Estimates for ideal, clean interfaces

Q: What does surrogate r2SCAN+rVV10 give for a Pt(100) (Fm3̄m)/Mo₂N(100) (I4₁/amd) junction?
A: The work of separation is 4.29 J/m².

Task: estimate the surrogate r2SCAN+rVV10 result for a BaCu₂O₂(100) (I4₁/amd)/Ge₂ON₂(110) (Cmc2₁) junction.
Answer: work of separation 1.9 J/m²

Task: estimate the surrogate r2SCAN+rVV10 result for a ZrSi₂(021) (Cmcm)/YCu₅(101̄0) (P6/mmm) junction.
Answer: work of separation 2.72 J/m²

Task: estimate the surrogate r2SCAN+rVV10 result for P6/mmm YSi2(10-10) on Pnma SrRuO3(010).
Answer: work of separation 3.02 J/m²

Task: estimate the surrogate r2SCAN+rVV10 result for a NdB₆(111) (Pm3̄m)/TbZn(111) (Pm3̄m) junction.
Answer: work of separation 2.31 J/m²

Q: What does surrogate r2SCAN+rVV10 give for I-4 Ni3P(101) on P63/mmc BN(0001) (remark: this method failed a lab check: work of separation)?
A: The work of separation is 0.59 J/m².

Q: What does surrogate r2SCAN+rVV10 give for I4/mmm HfH2(101) on Fm-3m YH2(111)?
A: The work of separation is 1.39 J/m².

Q: What does surrogate r2SCAN+rVV10 give for the MoN-terminated MoN(112̄0)–Y(0001) interface (remark: this method has passed no lab check, and failed one on pairs that react)?
A: The work of separation is 3.5 J/m².

Q: What does surrogate r2SCAN+rVV10 give for a Nb₃B₂(100) (P4/mbm)/Co(101̄0) (P6₃/mmc) junction?
A: The work of separation is 4.46 J/m².

Q: What does surrogate r2SCAN+rVV10 give for a TbHg(100) (Pm3̄m)/Ac(100) (Fm3̄m) junction?
A: The work of separation is 2 J/m².

Task: estimate the surrogate r2SCAN+rVV10 result for a VN(100) (Fm3̄m)/SnS(100) (Pnma) junction (remark: this method failed a lab check: work of separation).
Answer: work of separation 0.59 J/m²

Q: What does surrogate r2SCAN+rVV10 give for a PtGe₂(010) (Pnnm)/ZrTe₃(001) (P2₁/m) junction?
A: The work of separation is 0.83 J/m².